Surrogate-model predictions

At the ML-predicted HSE06 level, C on O's site next to Li on Hf's site in monoclinic HfO2 [P21/c] shows a binding energy for all-neutral constituents of 8.03 eV.

At the ML-HSE06 level, the C_O-O_i complex in beta-Ga2O3 shows a charge-conserving binding energy for C_O(0) + O_i(-2) → C_O–O_i(-2) of 1.03 eV.